However they are worded, all statements below give machine-learned estimates of the named method's results, not calculations or measurements. Some random noise has been added.

For the pair stabilization energy (energy saved by combining two neutral defects into a neutral complex) for interstitial O and vanadium at a site normally held by Ge in adjacent positions in the Ge lattice, the ML-predicted HSE06 value is 1.78 eV.
Q: What is the ML-predicted HSE06 pair binding energy (energy of the isolated neutral defects minus that of the neutral pair) for a pair of adjacent defects in germanium comprising a single Ba atom replacing Ge and a substitutional Zr atom? A: about 2.3 eV.
In the case of a cluster of three Ge and one Al substituted next to a vacancy in Si, the total binding energy (neutral cluster relative to all its separate neutral parts, positive if bound) from ML-predicted HSE06 is 3.0 eV.
Our ML-predicted HSE06 estimate of the incremental interstitial binding energy for one Au atom in an interstitial position bound to a cluster of four Bi substituted next to a vacancy in germanium (remark: all defects neutral) is about 1.1 eV.
[ML-predicted HSE06] The defect-pair binding energy (all species neutral, positive for attraction) for Sb at a site normally held by Si directly beside Re substituting for Si in Si (Fd-3m) is 1.4 eV.
As for Ag(111) deposited over 7.1e14 atoms/cm² of F on W2C(111) (ζ-Fe2N structure) (remark: not checked against measurements), the work of separation (relaxed separated slabs minus the joined interface, per unit area, with the impurity on its preferred side) with ML-predicted r2SCAN comes out at about 0.4 J/m2.
The ML-predicted r2SCAN data give the dopant segregation energy for an extra N atom between lattice sites located at the Si(111)/ScZn12 boundary (remark: an idealized interface) as -1.67 eV.
For wurtzite ZnO containing Li at an interstitial site and a single Ag interstitial as nearest neighbours, the association energy (energy released on pairing, with all species neutral) expected from ML-predicted HSE06 is about 1.26 eV.
Entry for substitutional Hf directly beside Mo on the Si sublattice in silicon: ML-predicted HSE06 pair binding energy (neutral charge states, negative if unbound) = 2.4 eV.
Using ML-predicted r2SCAN, we find that the interfacial segregation energy (energy at the preferred interface site, taking the semiconductor interior as zero) for an interface between amorphous La2O3 and Si(001) containing the Te_Si substitutional defect (remark: an idealized interface; a learned potential made the glass) is about -0.32 eV.
What does ML-predicted HSE06 give for the defect binding energy (pair and separate parts all uncharged, positive means bound) of the Al interstitial and the Cr interstitial on neighbouring sites in SiGe, ordered as zinc blende (the real alloy is random)? about 0.7 eV.
The ML-predicted r2SCAN+rVV10 data give the relaxed work of separation for α-MoB-type WB(112) covered first with 13.0 Cl atoms per square nanometre and then with Cr(110) (remark: this method has passed no lab check, and failed one on pairs that react) as 0.9 J/m².
This section concerns the nearest-neighbour pair of Nb occupying one Al site and As substituting for O in α-Al2O3 (remark: all defects neutral), whose defect-pair binding energy in ML-predicted HSE06 is 5.51 eV.
With exchange and correlation described by ML-predicted r2SCAN, the interfacial work of separation for an overlayer of Cu(001) on Sr-ended cubic perovskite-type SrMoO3(001) with 3.8e14 S atoms per square centimetre at the buried interface (remark: not checked against measurements) is about 0.9 J/m2.
